To the reader: each result here is what a machine-learned model estimates the named functional would give, not a calculation or measurement. Some random noise has been added.

Density functional theory with surrogate DFT (r2SCAN) puts the segregation energy (dopant energy at the best interface site minus that inside the semiconductor) for a substitutional N atom at the interface that Si(111) forms with Ta$_3$Sn (remark: an idealized interface) at -3.43 eV.
Method: surrogate r²SCAN+rVV10; property: work of adhesion (energy per area to part the interface into relaxed surfaces, leaving the impurity where the energy is lower); structure: Au(111) deposited over 10.1 C atoms per square nanometre on YOF(0001) (rhombohedral oxyfluoride structure) (remark: this method failed a lab check: a work of adhesion's change between two substrates); value: 0.4 J/m².
This section concerns SiO$_2$(0001) (quartz structure) covered first with 4.9e14 N atoms per square centimetre and then with Mo(110) (remark: not checked against measurements), whose relaxed separation energy per unit area in surrogate DFT (r2SCAN) is about 0.1 J/m².
The surrogate DFT (r2SCAN) value of the relaxed work of separation for the Nb(110)-on-Zr-terminated CaZrO$_3$(010) (orthorhombic perovskite structure) interface carrying 0.94 ML of Mn (remark: not checked against measurements) is about 1.54 J/m².
With exchange and correlation described by surrogate hybrid DFT (HSE06), the interstitial-to-cluster binding energy for the Cu interstitial trapped by the BiV cluster in diamond cubic Si (Fd-3m) (remark: all defects neutral) is 2.9 eV.
We report the surrogate hybrid DFT (HSE06) pair binding energy (neutral pair from neutral constituents, isolated defects minus complex) for substitutional iron on the copper site adjacent to the ruthenium interstitial (Fe_Cu–Ru_i) in red copper oxide (Cu2O) (#224) as 1.77 eV.
[surrogate hybrid DFT (HSE06)] The trapping energy (energy released when the neutral cluster binds one more neutral interstitial) for a single vanadium interstitial trapped by a vacancy with four Al on neighbouring lattice sites in Ge (germanium) is 2.23 eV.
For a system consisting of an extra Co atom on the monolayer with H occupying one S site as its nearest neighbour in ML WS$_2$, the surrogate hybrid DFT (HSE06) pairing energy (isolated neutral defects minus neutral pair, positive if bound) is about 1.9 eV.
Evaluating the E_bind (neutral pair from neutral constituents, positive means attraction) for the antimony-niobium pair (Sb_Y–Nbᵢ) in cubic yttrium sesquioxide with surrogate hybrid DFT (HSE06) gives 2.9 eV.
At the surrogate hybrid DFT (HSE06) level, the interstitial trapping energy for the defect in diamond-cubic Ge (Fd-3m) made by adding one Cr atom in an interstitial position to the vacancy-dopant cluster C4V (remark: all defects neutral) is 3.8 eV.
Applied to the platinum-carbon pair (Pt<sub>i</sub>–C<sub>O</sub>) in sinoite (disilicon dinitride oxide), surrogate hybrid DFT (HSE06) gives the binding energy (positive if they attract) (between neutral defects) as about 5.0 eV.
